# Estimates from a network trained on simulations for real and hypothetical materials

| Compound | Space group | Theory | Remark | Estimated onset above band gap [eV] |
|---|---|---|---|---|
| K4Ce3PuS8 | R-3m | ML-r²SCAN+rVV10 shifted to the HSE06 gap | - | 0.054 |
| C6H6NO8PrTe | P-1 | ML-r²SCAN+rVV10 shifted to the HSE06 gap | 4f levels left out | 0.056 |
| Ba2BiSbO6 | C2/m | ML-r²SCAN shifted to the HSE06 gap | - | 1.045 |
| SrPdO3 | P63/mmc | ML-r²SCAN shifted to the HSE06 gap | - | 0.376 |
| TaAl3Sn2O9 | C2/m | ML-r²SCAN+U shifted to the HSE06 gap | - | 0.362 |
| Cs6RaBr8 | Fm-3m | ML-r²SCAN+rVV10 shifted to the HSE06 gap | - | 0.064 |
| ScInBr6 | Pmmm | ML-r²SCAN+rVV10 shifted to the HSE06 gap | - | 0.216 |
| Li3Y4AgSe2S6 | C2/m | ML-r²SCAN shifted to the HSE06 gap | - | 0.770 |
| NiSeO2 | C2 | ML-r²SCAN+U shifted to the HSE06 gap | - | 0.181 |
| Cs4SCl2 | I41/amd | ML-r²SCAN+rVV10 shifted to the HSE06 gap | - | 0.428 |
| Fr2Cs2KRb3H8 | P-1 | ML-r²SCAN+rVV10 shifted to the HSE06 gap | - | 0.086 |
| BaLaGa4O7 | P21 | ML-r²SCAN+U shifted to the HSE06 gap | - | 0.135 |
| KRb3NaAgSb2 | Pm | ML-r²SCAN+rVV10 shifted to the HSE06 gap | - | 0.421 |
| CsCa2PaS5 | Immm | ML-r²SCAN+rVV10 shifted to the HSE06 gap | - | 0.248 |
| MgInF5 | C2/m | ML-r²SCAN shifted to the HSE06 gap | - | 0.268 |
| Li2TlBiI6 | R3 | ML-r²SCAN+rVV10 shifted to the HSE06 gap | - | 0.082 |
| Pu2Ti3GeSe9S3 | C2/m | ML-r²SCAN shifted to the HSE06 gap | - | 0.147 |
| NaKCa2Cl6 | R3 | ML-r²SCAN shifted to the HSE06 gap + spin-orbit coupling | - | 0.067 |
| KHGe2O5 | Pnma | ML-r²SCAN shifted to the HSE06 gap | - | 0.235 |
| CsUCl5 | C2/c | ML-r²SCAN+rVV10 shifted to the HSE06 gap | - | 0.777 |
| C14H18MnN4O14 | P-1 | ML-r²SCAN+rVV10 shifted to the HSE06 gap | - | 0.158 |
| C16H2Br2F10Nd4 | P-1 | ML-r²SCAN+rVV10 shifted to the HSE06 gap | 4f levels left out | 0.178 |
| Sr2Ca6Hg2PbS12 | P-1 | ML-r²SCAN shifted to the HSE06 gap | - | 0.134 |
| YPdF7 | P21/c | ML-r²SCAN shifted to the HSE06 gap | - | 0.095 |